Y₉Zr₆In₇Ga₆Se₆O₃₉ (I4/mmm) | ML-DFT-r2SCAN | G-modulus: 68 GPa